# Neural-network predictions for materials that may not exist

ML-hybrid DFT (HSE06) predicts that a substitutional iridium impurity at the gallium site (Ir_Ga) in AgGaMg2S4 (#121) (remark: further charges may be stable) has an acceptor level (0/-) above Ev of 2.1 eV.
ML-hybrid DFT (HSE06) gives a substitutional carbon impurity at the antimony site (C_Sb) in Bi14Nb3O36Sb3 (#156) (remark: further charges may be stable) an acceptor level (0/-) above Ev of 0.7 eV.
ML-r²SCAN with HSE06 band edges predicts that a substitutional niobium impurity at the hafnium site (Nb_Hf) in HfO2 (#14) (remark: further charges may be stable) has an acceptor level (0/-) above Ev of 4.3 eV.
ML-r²SCAN with HSE06 band edges predicts that C on S's site in BiIrS (P213) (remark: further charges may be stable) has an acceptor level (0/-) above Ev of 0.8 eV.
ML-DD-RSH-CAM predicts that a substitutional phosphorus impurity at the sulfur site (P_S) in orthorhombic Cu2S4SiZn (remark: further charges may be stable) has an acceptor level (0/-) above Ev of 1.4 eV.
ML-r²SCAN with HSE06 band edges gives Zn on La's site in ZnLa2O4 (Fd-3m) (remark: further charges may be stable) an acceptor level (0/-) above Ev of 1.1 eV.
ML-r²SCAN with HSE06 band edges gives a substitutional calcium impurity at the praseodymium site (Ca_Pr) in orthorhombic BO3Pr (remark: further charges may be stable; 4f levels left out) an acceptor level (0/-) above Ev of 1.0 eV.
ML-DD-RSH-CAM predicts that Se on Ga's site in Ga2Se3 (Cc) (remark: further charges may be stable) has an acceptor level (0/-) above Ev of 0.8 eV.